At the ML-r2SCAN meta-GGA level, In2NbPt9 [No. 123] (remark: without LO-TO splitting) shows a highest-frequency Γ mode without LO–TO splitting of 213 1/cm.
At the ML-r2SCAN meta-GGA level, the HgNNb3 (130) surface [No. 63] shows an E_surf of 1.57 J/m^2.
At the ML-r2SCAN meta-GGA level, the (001) surface of K2Sn2O5 [P21/c] shows an IP of 4.44 eV.
At the ML-r2SCAN meta-GGA level, Cr3Ir4Ni [No. 139] shows a plasma frequency of 4.33 eV.
At the ML-r2SCAN+rVV10 with HSE06 band edges level, monolayer GaSe on NiAl(110) (remark: this method failed a lab check) shows an n-SBH of 1.03 eV.
According to ML-HSE06 hybrid DFT, B4FMg2Re [No. 166] has a predicted VBM–CBM gap of 0.00 eV.
At the ML-r2SCAN+U level, Ba7SrNi8F32 [P1] shows a hole effective mass of 25.7 m_0.
At the ML-r2SCAN+rVV10 with HSE06 band edges level, the potassium lutetium sulfide (10-14) (R-3m)/AgScO2(0001) (R-3m) interface, coincidence cell 3 shows a ΔE_v (KLuS2 relative to AgScO2) of -0.65 eV.
At the ML-r2SCAN meta-GGA level, the Ag3Ba4Si20 (110) surface [No. 218] shows an E_surf of 0.92 J/m^2.
According to ML-r2SCANh, barium aluminate [No. 11] has a static dielectric constant ε_0 of 11.4.
At the ML-r2SCAN meta-GGA level, AgK4Np3O12 [No. 229] shows an effective mass of electrons of 3.4 m_0.
At the ML-r2SCAN+rVV10 with HSE06 band edges level, In(101) on CeO2(110) (fluorite structure) shows an n-SBH of 0.83 eV.